Sc5Si2Se4 (space group C2/m)
functional: ML-r2SCAN+rVV10
ΔH_f: -1.54 eV/atom

Cu2MnSiSe3S (space group Cm)
functional: ML-DFT (r2SCAN)
mean κ_lat at 300 K with no phonon–isotope scattering (r2SCAN phonon BTE): 4.0 W/(m K)

SrAl2O(BO3)2 (space group P-6), interstitial O (O_i)
functional: ML-r2SCAN with HSE06 band edges
remark: further charges may be stable
ε(+/0) − E_v: 0.86 eV

TiVN2 (space group P4/mmm), neutral vacancy on the Ti sublattice (v_Ti), Ti-rich conditions
functional: ML-DFT (r2SCAN)
E_f: 3.60 eV